Estimated by a model fitted to DFT

We ran ML-HSE06 on Li substituting for Hf paired with F occupying one O site at nearest-neighbour distance in HfZrO4 (Pc) (an ordered alloy) (remark: shallow levels aren't counted) and found that its (0/-2) level measured from the valence band maximum is 1.43 eV.
When an extra C atom between lattice sites directly beside substitutional As on the Si site in zinc-blende SiGe (F-43m) (an ordered alloy) is calculated with ML-HSE06 (remark: shallow levels aren't counted), the ε(0/-1) above the valence band maximum is 0.66 eV.
We ran ML-predicted HSE06 on a complex of La replacing a Zr atom and a Zn_Si substitution in zircon, ZrSiO4 (remark: shallow levels aren't counted) and found that its transition level above valence band (-1/-2) is 1.73 eV.
We ran ML-HSE06 on the Cl_N-Sn_Al pair in wurtzite AlN (P63mc) (remark: shallow levels aren't counted) and found that its energy of the +1/0 transition above the valence band top is 5.03 eV.
When the La-on-Si substitution and the F_i defect side by side in hafnon, HfSiO4 is calculated with ML-HSE06 (remark: shallow levels aren't counted), the ε(+2/+1) referenced to the valence band edge is 0.52 eV.
When As in place of one Hf atom paired with a Ca atom occupying a Hf site in polar orthorhombic HfO2 is calculated with ML-estimated HSE06 (remark: shallow levels aren't counted), the transition level above valence band (+1/-1) is 1.17 eV.
When tellurium in place of one oxygen atom paired with a fluorine interstitial in α-quartz SiO2 is calculated with surrogate HSE06 (remark: shallow levels aren't counted), the position of the +2/+1 level above the VBM is 0.52 eV.
When the lithium interstitial paired with the vanadium interstitial in diamond cubic silicon is calculated with surrogate HSE06 (remark: shallow levels aren't counted), the charge-state transition level (2+/+) referenced to the VBM is 0.53 eV.